Estimates for ideal, clean interfaces

| Formula | Method | Work of separation per unit area [J/m2] |
|---|---|---|
| tetragonal Hf₂Si(001) covered by cubic ScSb(100) | surrogate r2SCAN+rVV10 | 2.82 |
| fcc Co(111) covered by MAX-phase Zr₂InN(10-10) | surrogate r2SCAN+rVV10 | 2.24 |